Estimates, from a fitted model

Columns: ML-estimated mean atomic volume [Å³]; ML-estimated formation enthalpy [eV/atom]; ML-estimated modulus of compression [GPa]; ML-estimated Debye temperature θ_D [K]
Mn2Ca2Bi2O (manganese calcium bismuth oxide): 23.4 -1.1 49.1 225
Cu5Ge2Te7: 26.0 -0.15 55 220
Ba-Bi-Au-Cd compound BaBiAu0.4Cd0.6: 33.3 -0.76 37.2 147
Cs3Mo2IO7 (#194): 23.8 -2.1 20.8 168
BaPd2Se4: 24.9 -0.9 36.7 187
AsIOF8 (#33): 15.20 -1.8 13.3 189
Rb2Na4Zn2O5 (rubidium sodium zinc oxide) (#136): 16.23 -1.6 50 322
Sr8N9O3: 16.83 -1.3 68 348
Ga6S7 (gallium sulfide): 21.9 -1.0 35.1 260
Mn16Li8ClI4O4S8: 18.36 -1.2 43.8 266
La-Zn-Pt compound La4Zn33Pt16: 16.29 -0.58 127 247
Ag2MgGeS4: 22.1 -0.66 58 247
Zn0.55Ni2.45O4 (zinc nickel oxide): 9.61 -1.2 184 464
MgVAg3S5: 22.2 -0.67 43.8 204
RbBa2In4F17 (rubidium barium indium fluoride): 14.62 -3.2 52 281
Tm2Mg3Si2 (thulium magnesium silicide): 21.4 -0.50 69 377